{"formula": "P42/mnm FeF2(101) on Ibam SiS2(110), fit 2", "xc": "ML-r2SCAN+rVV10 with HSE06 band edges", "valence band discontinuity ΔEv (positive if higher in FeF₂) [eV]": 1.56}